Calculated results with some random noise added

1. Si, Ga-Se pair (Ga_Si–Se_Si): approximate DFT-HSE06 association energy (Ga_Si (q = -1) + Se_Si (q = +1) → (Ga_Si–Se_Si) (q = 0), positive if bound) 0.88 eV
2. α-Al₂O₃ (space group R3̄c), aluminum–oxygen divacancy (Va_Al–Va_O): approximate DFT-HSE06 (remark: v_Al–v_O(+3) can rearrange into a lower defect; the host may rearrange around v_Al–v_O(+3); the host may rearrange around v_Al(+1); v_Al can rearrange into a lower defect) association energy (Va_Al (q = +1) + Va_O (q = +2) → (Va_Al–Va_O) (q = +3), positive if bound) 1.4 eV